According to ML-r2SCAN, the Sc-Pd-Ga compound Sc4Pd3Ga [R-3m, No. 166] has a heat of formation of -0.84 eV per atom.

According to ML-r2SCAN, the Y-Cu-Ni-Pd compound Y26CuNi2Pd3 [I4/mmm, No. 139] has a heat of formation of -0.17 eV per atom.

At the ML-r2SCAN+rVV10 level, Ti3C2As [P63/mmc, No. 194] shows a heat of formation of -1.03 eV per atom.

According to ML-r2SCAN, the titanium gallium germanide Ti12Ga3Ge [Ibam, No. 72] has a heat of formation of -0.35 eV per atom.